# Neural-network predictions for materials that may not exist (not calculations)

Sr2PF(10-14) [R-3m] covered by AlInP2(001) [zincblende (100)]; ML-r2SCAN+rVV10; shortest nearest-neighbour distance across the interface 2.42 Å
cubic TmCu6O8Cl (Fm-3m); ML-r2SCAN+U (remark: 4f moments left out); absolute spin polarisation at the Fermi level 99.7 %
tetragonal Ba3LaGa4 (P4/mmm); ML-r2SCAN meta-GGA; interband ε_2 at 2 eV 17.2
tetragonal YZr2Ni2 (P4/mbm); ML-r2SCAN meta-GGA; largest local spin moment inside an integration sphere 0.15 Bohr magnetons
orthorhombic MnSiSb (Fmmm); ML-r2SCAN meta-GGA; energy of the lowest non-ferromagnetic order relative to the ferromagnetic state -37 meV per magnetic atom
tetragonal Mg2Al4VFe8O22 (I-4); ML-r2SCAN+U; separation of the two highest valence bands in the VBM spin channel 0.383 eV
triclinic Rb3AcO3 (P-1); ML-GW (G0W0 from r2SCAN); estimated min. direct gap (incl. SOC) 3.28 eV
orthorhombic RbK2Tl2Cl5 (Fdd2), at 300 K; ML-r2SCAN+rVV10; heat-capacity-weighted mean anharmonic linewidth relative to frequency (%) 7.90
monoclinic Ti2Ta4C3As3 (C2/c); ML-r2SCAN meta-GGA; electronic density of states N(E_F) with SO coupling 0.242 per eV per atom
Cu2ZnSiTe3S (Cm), Br on Te's site; ML-HSE06 hybrid DFT (remark: further charges may be stable); (+1/0) charge transition level below the CBM 0.02 eV
Tl2MnSnO4 (I-42m); ML-r2SCAN+rVV10; vibrational Helmholtz energy A_vib at 298 K -12 meV atom⁻¹
cubic CaF3 (Pm-3m); ML-r2SCAN meta-GGA; crystal density 2.17 g/cc
NiIn2Po4 (P-3m1); ML-r2SCAN+rVV10; E 32.5 GPa
rhombohedral AcGaF6 (10-11) (R3); ML-r2SCAN meta-GGA; occupied surface-state energy relative to the VBM 0.66 eV
hexagonal Ce2CoSc3 (P6/mmm); ML-r2SCAN meta-GGA; abs. cross section per particle volume (small sphere in water, 400–700 nm) 14.2 μm²/μm³
orthorhombic La2CrSbO7 (Imma); ML-r2SCAN+U; separation of the two highest valence bands in the VBM spin channel 0.223 eV